orthorhombic La₄In₂P₂Se₃ (Imm2, orthorhombic) by ML-r2SCAN+rVV10 -> reflectivity (550 nm) 30 %